{"compound": "stack with a mixed oxide of terbium (75%) and cesium (25%) between amorphous SiO2 and amorphous HfO2", "method": "ML-r2SCAN", "remark": "a learned potential made the glass; this method failed a lab check; the HfO2 is largely crystalline", "ΔV_T [V]": -0.761}